# Output of a DFT surrogate for materials that may not exist

| compound | theory | remark | static dielectric constant |
|---|---|---|---|
| a-Te-Si-S (31 at.% Si and 10 at.% S, balance Te) | ML-r2SCAN meta-GGA | a learned potential made the glass | 10.0 |
| amorphous Si53Nb25Al12Fe10 oxynitride with 40% N | ML-r2SCAN meta-GGA | a learned potential made the glass | 11.0 |
| amorphous Si83Co17 oxynitride with 58% N | ML-r2SCAN meta-GGA | a learned potential made the glass | 7.7 |
| a-SiZrON (33.8 at.% Si, 7.9 at.% Zr, 8.2 at.% O and 50.1 at.% N) | ML-r2SCAN meta-GGA | a learned potential made the glass | 11.3 |
| amorphous aluminum zinc silicon oxide (Zn/(Al+Zn+Si) = 0.34, Si/(Al+Zn+Si) = 0.16) | ML-r2SCAN meta-GGA | a learned potential made the glass | 8.8 |
| melt-quenched amorphous LaZrHfOxNy (La:Zr:Hf = 47:40:13, O:N = 50:50) | ML-r2SCAN meta-GGA | a learned potential made the glass | 27.2 |
| amorphous Ti54Te26Nb20 oxide | ML-r2SCAN meta-GGA | a learned potential made the glass | 26.6 |
| amorphous yttrium zirconium hafnium oxide (Zr/(Y+Zr+Hf) = 0.15, Hf/(Y+Zr+Hf) = 0.13) | ML-r2SCAN meta-GGA | a learned potential made the glass | 19.7 |
| amorphous Sb44S19Se37 | ML-r2SCAN meta-GGA | a learned potential made the glass | 26.8 |
| amorphous Sb47Si8Te45 | ML-r2SCAN meta-GGA | a learned potential made the glass | 34.3 |
| amorphous silicon aluminum gallium oxide (Al/(Si+Al+Ga) = 0.28, Ga/(Si+Al+Ga) = 0.26) | ML-r2SCAN meta-GGA | a learned potential made the glass | 6.28 |
| amorphous aluminum hafnium silicon oxide (Hf/(Al+Hf+Si) = 0.3, Si/(Al+Hf+Si) = 0.28) | ML-r2SCAN meta-GGA | a learned potential made the glass | 9.5 |